Cs2MoBr5Cl (Fmm2) by ML-r²SCAN+U+rVV10 shifted to the HSE06 gap → efficiency of an ideal solar cell 0.5 μm thick by direct absorption 22.3 %
monoclinic O10Sc2Si3Sr (P21/m, no. 11) by ML-r²SCAN shifted to the HSE06 gap → efficiency of an ideal solar cell 0.5 μm thick by direct absorption 0.0 %
wadeite-type O9Si3TiTl2 by ML-r²SCAN shifted to the HSE06 gap → efficiency of an ideal solar cell 0.5 μm thick by direct absorption 0.0 %
monoclinic BaS3ScTl (P21/m, no. 11) by ML-r²SCAN shifted to the HSE06 gap → efficiency of an ideal solar cell 0.5 μm thick by direct absorption 7.5 %
hexagonal In3O12Sn2Y3 (P63/m, no. 176) by ML-r²SCAN shifted to the HSE06 gap → efficiency of an ideal solar cell 0.5 μm thick by direct absorption 10.8 %
trigonal F24Mn4Na3RbRu4 (P3m1, no. 156) by ML-r²SCAN shifted to the HSE06 gap → efficiency of an ideal solar cell 0.5 μm thick by direct absorption 6.1 %
triclinic InLiSeTe3Zn2 (P-1, no. 2) by ML-r²SCAN shifted to the HSE06 gap → efficiency of an ideal solar cell 0.5 μm thick by direct absorption 17.7 %
monoclinic InNd3O7 (Pm, no. 6) by ML-r²SCAN shifted to the HSE06 gap → efficiency of an ideal solar cell 0.5 μm thick by direct absorption 0.1 %
monoclinic NiO6Pr2Zn (P21/c, no. 14) by ML-r²SCAN shifted to the HSE06 gap → efficiency of an ideal solar cell 0.5 μm thick by direct absorption 8.0 %
triclinic Cr3Na3O8Sn (P-1, no. 2) by ML-r²SCAN+U shifted to the HSE06 gap → efficiency of an ideal solar cell 0.5 μm thick by direct absorption 0.0 %
triclinic C8H5Br3FNO (P-1, no. 2) by ML-r²SCAN+rVV10 shifted to the HSE06 gap → efficiency of an ideal solar cell 0.5 μm thick by direct absorption 0.1 %
Ag2MnSnTeSe3 (R3) by ML-r²SCAN+rVV10 shifted to the HSE06 gap → efficiency of an ideal solar cell 0.5 μm thick by direct absorption 29.6 %